Rough figures, taken from calculations and perturbed at random.

In this work, the unrelaxed work of separation for 1L bismuth oxyiodide in contact with ruthenium dioxide (110) at the approximate r2SCAN+rVV10 level is about 0.34 J/m².
Based on approximate r2SCAN+rVV10, the unrelaxed work of separation for 1L gallium(II) sulfide in contact with tungsten(100) (remark: the sheet didn't stay whole) is estimated at 4.2 J/m².
Property: unrelaxed work of separation; system: a MgZr gate on a-HfO2 (remark: a learned potential made the glass); approximate r2SCAN meta-GGA value: about 2.39 J/m².
For 1L molybdenum disulfide in contact with tantalum nitride (110), we find the approximate r2SCAN+rVV10 unrelaxed work of separation to be about 1.6 J/m².
The unrelaxed work of separation obtained with approximate r2SCAN meta-GGA for OsRu on amorphous Al2O3 (remark: a learned potential made the glass) is about 1.74 J/m².
According to approximate r2SCAN meta-GGA, the unrelaxed work of separation for Cd3Al on amorphous HfO2 (remark: a learned potential made the glass) equals 0.38 J/m².
For a system consisting of monolayer MoSe2 on RhTe2, the approximate r2SCAN+rVV10 unrelaxed work of separation is about 0.75 J/m².
The value we adopt for the approximate r2SCAN+rVV10 unrelaxed work of separation of monolayer GaTe on Rh(110) (remark: the sheet didn't stay whole) is about 1.85 J/m².
Density functional theory with approximate r2SCAN+rVV10 puts the unrelaxed work of separation for 1L WSSe (Se side down) in contact with lead(111) at about 0.40 J/m².
What does approximate r2SCAN meta-GGA give for the unrelaxed work of separation of crystalline WAlC2 on amorphous HfO2 (remark: a learned potential made the glass)? about 2.48 J/m².
Checked the approximate r2SCAN+rVV10 unrelaxed work of separation for monolayer GeS on Ti2CCl2 and got about 0.2 J/m².
For reference, the approximate r2SCAN meta-GGA unrelaxed work of separation for a tin gate on a-Al2O3 (remark: a learned potential made the glass) is about 0.8 J/m².
Our approximate r2SCAN meta-GGA estimate of the unrelaxed work of separation for a largely disordered BaTa gate on a-HfSiO4 (remark: a learned potential made the glass) is 3.16 J/m².
If you need the unrelaxed work of separation for monolayer InSe on In(001), approximate r2SCAN+rVV10 gives 0.2 J/m².
